Calculated results with some random noise added

{"formula": "4H-SiC", "sg": "P63mc", "case": "Al_Si-C_i complex", "xc": "approximate HSE06", "association energy for Al_Si(-1) + C_i(0) → Al_Si–C_i(-1) [eV]": 0.75}
{"formula": "monoclinic HfO2", "sg": "P21/c", "case": "Mg_Hf-Zr_Hf pair", "xc": "approximate HSE06", "complex binding energy with E_F at the conduction band's bottom [eV]": 0.06}
{"formula": "β-Si3N4", "case": "C_Si-H_i pair", "xc": "approximate HSE06", "binding energy of the +1 complex [eV]": 1}
{"formula": "wurtzite GaN", "sg": "P63mc", "case": "first-neighbour pair formed by the Sc_Ga substitutional defect and the F interstitial", "xc": "approximate HSE06", "remark": "Sc_Ga–F_i(+1) can rearrange into a lower defect; Sc_Ga–F_i can rearrange into a lower defect; the host may rearrange around Sc_Ga–F_i(+1)", "+1/-1 level relative to the VBM [eV]": 0.12}
{"formula": "alpha-Al2O3", "case": "first-neighbour pair formed by a single Al vacancy and the C-on-Al substitution", "xc": "approximate HSE06", "remark": "C_Al–v_Al(-5) may not be converged; the host may rearrange around C_Al(-2); v_Al can rearrange into a lower defect", "binding energy associated with C_Al(-2) + v_Al(-3) → C_Al–v_Al(-5) [eV]": -1.07}
{"formula": "ZnO", "sg": "P63mc", "case": "Ti migration by the vacancy mechanism, wurtzite, on Zn's site, paired with a vacancy of Zn, charge 0", "xc": "approximate r2SCAN", "rate-limiting migration barrier (within the (0 0 1) plane) [eV]": 1.48}
{"formula": "silicon", "case": "nearest-neighbor pair of a missing Si atom and S replacing a Si atom", "xc": "approximate HSE06", "charge-neutral pair binding energy [eV]": 3.19}
{"formula": "HfZrO4", "sg": "Pc", "case": "substitutional C on the O sublattice paired with a Ga_Hf substitution, an ordered alloy", "xc": "approximate HSE06", "binding energy, neutral complex from neutral partners [eV]": 4.1}
{"formula": "monoclinic ZrO2", "case": "nearest-neighbor pair of a Si atom occupying a Zr site and La substituting for Zr", "xc": "approximate HSE06", "remark": "the host may rearrange around La_Zr–Si_Zr(+1)", "transition level above valence band (+1/0) [eV]": 0.59}
{"formula": "diamond-cubic Ge", "case": "carbon in place of one germanium atom beside an As_Ge substitution", "xc": "approximate HSE06", "transition level below conduction band (0/-1) [eV]": 0.44}